formula, symmetry, case, theory, result
monoclinic cesium cerium lead sulfide (Cs2Ce2PbS6), P2_1, -, ML-r2SCAN+rVV10, heat of formation -1.68 eV per atom
Os2Pt4InCo3, P3, -, ML-DFT (r2SCAN), heat of formation -0.03 eV per atom
Fm-3m CrN(100) on Pm-3m TlBr(110), -, -, ML-r2SCAN+rVV10 with HSE06 band edges, band offset VBM(CrN) − VBM(TlBr) 1.11 eV
Zn4Se3Cl2, Cmc21, (010) surface, ML-r2SCAN+rVV10, E_vac − E_VBM 6.76 eV